Neither calculated nor measured, every value below is a machine-learned model's estimate of what the named method would find. Some random noise has been added.

Entry for the complex formed when the H_i defect joins a vacancy with three Se on neighbouring lattice sites in diamond cubic Si (Fd-3m): ML-estimated HSE06 hybrid DFT trapping energy (energy released when the neutral cluster binds one more neutral interstitial) = about 2.8 eV.
Modelling a single Pd interstitial attached to a monovacancy with two B substituted in its first shell in diamond-cubic Ge (Fd-3m) with ML-estimated HSE06 hybrid DFT, one finds that the trapping energy (energy released when the neutral cluster binds one more neutral interstitial) is about 3.5 eV.
ML-estimated HSE06 hybrid DFT binding energy of the complex for neutral pair from neutral constituents (> 0 is attractive) for the W-Ni pair (W_Ge–Ni_Ge) in diamond-cubic germanium (Fd-3m): 0.59 eV.
Within the ML-estimated HSE06 hybrid DFT approximation, the binding energy for neutral defects (> 0 is attractive) for a Na interstitial defect adjacent to a Hf interstitial defect (Naᵢ–Hfᵢ) in α-germanium takes the value about 0.88 eV.
Property: total neutral-cluster binding energy; system: a vacancy decorated with three S and one C on adjacent substitutional sites in silicon; ML-estimated HSE06 hybrid DFT value: about 9.27 eV.
The binding energy of the complex (neutral defects, energy released on pairing) that ML-estimated HSE06 hybrid DFT assigns to $\mathrm{Au_{Si}}$–$\mathrm{Sb_{Si}}$ in zinc blende Si$_{0.5}$Ge$_{0.5}$ (ordered alloy) is 1.2 eV.
Note on Sr on Ge's site next to interstitial Ni in diamond-cubic Ge (Fd-3m): binding energy (positive if they attract) (between neutral defects) with ML-estimated HSE06 hybrid DFT is 1.92 eV.
Within ML-estimated HSE06 hybrid DFT, the trap binding energy (last interstitial only, all species neutral, positive if trapped) for a single Ru interstitial added to a vacancy whose nearest neighbours include four Al in Ge comes to 2.60 eV.
Estimated total association energy (energy released when the vacancy and all dopants come together, all species neutral) for a cluster of two C and one Bi substituted next to a vacancy in diamond-cubic Ge (Fd-3m) (ML-estimated HSE06 hybrid DFT): about 2.5 eV.
The ML-estimated HSE06 hybrid DFT functional places the complex binding energy for neutral pair from neutral constituents (positive if bound) for Al replacing Ge adjacent to C replacing Si in zinc-blende SiGe (chemically ordered alloy) at 0.8 eV.
The value we adopt for the ML-estimated HSE06 hybrid DFT binding energy of the complex (energy cost of separating the pair) for neutral defects of the Pd_{Si}–Cl_{Si} complex in silicon-I is 2.0 eV.
